Estimates, from a fitted model

Columns: ML-estimated volume per atom [Å³]; ML-estimated room-temperature thermal conductivity [W/(m K)]; ML-estimated bulk modulus B [GPa]; ML-estimated melting point [kelvins]; ML-estimated shear modulus [GPa]
Be4LiO7Sb, 8.39, 4.8, 144, 1751, 100
AsCdCsO4, 17.88, 1.7, 40.0, 1235, 18
LiSbSe3Sr, 26.2, 0.71, 32.8, 1043, 19
F5PSb [P21/c], 17.23, 1.1, 12.1, 382, 7.0
Ti4BeFeMoSe12, 20.8, 1.4, 55, 1307, 27
S3Sb4, 25.9, 1.0, 35.1, 839, 18
Bi4O12PtSe4, 15.95, 1.3, 55, 981, 23
Ho2Nd3Si4, 23.9, 6.4, 76, 1925, 46
Cd4LiRb2Zn, 29.8, 14, 18.3, 574, 9
KN4O10 [Cmcm], 12.98, 1.8, 16.6, 433, 9
H8C16ICl6O12, 13.70, 2.2, 10.2, 420, 5.2
As4Fe3H2LiO16, 11.48, 3.7, 75, 1060, 42
La4Ga2I5, 36.1, 3.5, 26.2, 1182, 14
C7H5Br2O2Mo [C2/m], 13.91, 2.5, 11.8, 564, 6.5
AlFeHfRu, 14.59, 17, 190, 1876, 100
Y2Si4Hg2H2CO16 [Pnma], 12.11, 1.4, 90, 1202, 34
FeI4K [Pnma], 39.3, 0.76, 12.2, 664, 5.7
CrHoMoO6 [Pna21], 11.94, 2.2, 133, 1767, 68
I4K2O20Te3, 15.56, 1.3, 34.4, 882, 22
LuO9V3, 14.06, 3.0, 61, 1343, 30
Hg3S4, 23.8, 0.72, 32.0, 796, 14
Cd3CsS3Se2Sm, 27.8, 0.9, 38.8, 1390, 18
Ge5Nb4Rh2, 15.79, 5.7, 187, 1812, 90
AlNa3Sb4Sr3, 31.7, 1.1, 31.1, 1250, 18